Calculated results with some random noise added

HfO2 [Pca21], F on O's site next to Si on Hf's site / approximate DFT-HSE06 / binding energy (positive if they attract) (Fermi level at the host's own trapped hole's level) -0.19 eV
cubic C [Fd-3m], N_{C}–Be_{C} / approximate DFT-HSE06 / binding energy (positive if they attract) (Be_C(0) + N_C(+1) → Be_C–N_C(+1)) 2.44 eV
w-AlN, S_{N}–B_{Al} / approximate DFT-HSE06 / binding energy (positive if they attract) (between neutral defects) 1.15 eV
A-La2O3, O_{i}–Y_{La} / approximate DFT-HSE06 / binding energy (positive if they attract) (Y_La(0) + O_i(0) → Y_La–O_i(0)) 0.16 eV
β-Si3N4 [P6_3/m], V_{N}–Mg_{Si} / approximate DFT-HSE06 / binding energy (positive if they attract) (Mg_Si(0) + v_N(+1) → Mg_Si–v_N(+1)) 3.83 eV
h-BN [P63/mmc], Si on B's site next to a vacancy of N / approximate DFT-HSE06 / binding energy (positive if they attract) (Si_B(-1) + v_N(-1) → Si_B–v_N(-2)) 3.38 eV
C-type Y2O3, Ca_{Y}–Al_{Y} / approximate DFT-HSE06 / binding energy (positive if they attract) (Fermi level at the conduction band's bottom) -0.23 eV
alpha-Ge, S_{Ge}–In_{Ge} / approximate DFT-HSE06 / binding energy (positive if they attract) (Fermi level at mid-gap) 1.2 eV
zinc-blende GaP, Zn_{Ga}–Zn_{Ga} / approximate DFT-HSE06 / binding energy (positive if they attract) (Fermi level at mid-gap) -0.08 eV
cubic MgO [Fm-3m], Na_{Mg}–Al_{Mg} / approximate DFT-HSE06 / binding energy (positive if they attract) (Al_Mg(+1) + Na_Mg(-1) → Al_Mg–Na_Mg(0)) 0.36 eV
c-In2O3, O_{i}–W_{In} / approximate DFT-HSE06 / binding energy (positive if they attract) (between neutral defects) 3.54 eV
wurtzite ZnO, Ga_{Zn}–Cu_{Zn} / approximate DFT-HSE06 / binding energy (positive if they attract) (between neutral defects) -0.05 eV
diamond cubic Si [Fd-3m], N_{Si}–Ga_{Si} / approximate DFT-HSE06 / binding energy (positive if they attract) (between neutral defects) 1.94 eV
InGaZnO4 [P2/m], W on In's site next to Zn on Ga's site, an ordered alloy / approximate DFT-HSE06 / binding energy (positive if they attract) (between neutral defects) 2.85 eV
α-Al2O3, N_{O}–F_{O} / approximate DFT-HSE06 / binding energy (positive if they attract) (F_O(+1) + N_O(+2) → F_O–N_O(+3)) -0.59 eV
tetragonal TiSrO3 [I4/mcm], Sc_{Ti}–Mg_{Ti} / approximate DFT-HSE06 (remark: sensitive to the host's soft mode; the perfect host can distort, which the reference lacks; Mg_Ti–Sc_Ti(0) has rearranged away from the named sites; the host may rearrange around Mg_Ti–Sc_Ti(0); the host may rearrange around Mg_Ti(0)) / binding energy (positive if they attract) (Fermi level at the host's own trapped hole's level) 0.08 eV
baddeleyite (ZrO2), V_{O}–Nb_{Zr} / approximate DFT-HSE06 / binding energy (positive if they attract) (Nb_Zr(-1) + v_O(-1) → Nb_Zr–v_O(-2)) 0.49 eV
zinc-blende AlAs [F-43m], H_{i}–H_{i} / approximate DFT-HSE06 / binding energy (positive if they attract) (between neutral defects) 3.14 eV
romarchite (SnO), Y_{Sn}–In_{Sn} / approximate DFT-HSE06 / binding energy (positive if they attract) (between neutral defects) 0.85 eV
β-Ga2O3 [C2/m], Be on Ga's site next to Ti on Ga's site / approximate DFT-HSE06 (remark: the host may rearrange around Be_Ga–Ti_Ga(+2)) / binding energy (positive if they attract) (Be_Ga(+1) + Ti_Ga(+1) → Be_Ga–Ti_Ga(+2)) -0.18 eV
CuAu-I ordered In0.5Ga0.5As [P-4m2], Sn_{In}–C_{As}, alloy in an ordered configuration / approximate DFT-HSE06 / binding energy (positive if they attract) (C_As(-1) + Sn_In(+1) → C_As–Sn_In(0)) 0.05 eV
HfZrO4 [Pc], Y on Hf's site next to Y on Zr's site, an ordered alloy / approximate DFT-HSE06 (remark: the host may rearrange around Y_Hf–Y_Zr(+2); the host may rearrange around Y_Hf(+1); the host may rearrange around Y_Zr(+1)) / binding energy (positive if they attract) (Y_Hf(+1) + Y_Zr(+1) → Y_Hf–Y_Zr(+2)) 1.06 eV
zinc-blende InP, V_{In}–Cd_{In} / approximate DFT-HSE06 (remark: Cd_In–v_In can rearrange into a lower defect; v_In can rearrange into a lower defect) / binding energy (positive if they attract) (Cd_In(-1) + v_In(-2) → Cd_In–v_In(-3)) -0.34 eV
zinc-blende Si0.5Ge0.5, H_{i}–Ga_{Si}, alloy in an ordered configuration / approximate DFT-HSE06 / binding energy (positive if they attract) (between neutral defects) 1.3 eV
rhombohedral AlLaO3 [R-3c], H_{i}–N_{O} / approximate DFT-HSE06 / binding energy (positive if they attract) (N_O(+3) + H_i(+1) → N_O–H_i(+4)) -0.19 eV
wurtzite GaN, Si_{Ga}–Cd_{Ga} / approximate DFT-HSE06 / binding energy (positive if they attract) (Fermi level at the valence band's top) 0.1 eV
sinoite (Si2N2O), V_{N}–O_{N} / approximate DFT-HSE06 (remark: v_N can rearrange into a lower defect) / binding energy (positive if they attract) (O_N(+1) + v_N(-1) → O_N–v_N(0)) 2.8 eV
tetragonal ZrSiO4 [I4_1/amd], V_{O}–Y_{Zr} / approximate DFT-HSE06 / binding energy (positive if they attract) (Y_Zr(-1) + v_O(+2) → Y_Zr–v_O(+1)) 0.94 eV
α-quartz SiO2, Sn_{Si}–C_{O} / approximate DFT-HSE06 (remark: C_O–Sn_Si(+2) may not be converged; the host may rearrange around C_O–Sn_Si(+2)) / binding energy (positive if they attract) (C_O(+2) + Sn_Si(0) → C_O–Sn_Si(+2)) 3.14 eV
alpha-quartz GeO2, Si_{Ge}–N_{O} / approximate DFT-HSE06 / binding energy (positive if they attract) (N_O(+1) + Si_Ge(0) → N_O–Si_Ge(+1)) 0.16 eV
zinc-blende GaAs [F-43m], Zn_{Ga}–Zn_{Ga} / approximate DFT-HSE06 / binding energy (positive if they attract) (Fermi level at the conduction band's bottom) -0.46 eV
zinc-blende ZnS [F-43m], Na_{Zn}–Al_{Zn} / approximate DFT-HSE06 / binding energy (positive if they attract) (Al_Zn(+1) + Na_Zn(-1) → Al_Zn–Na_Zn(0)) 0.06 eV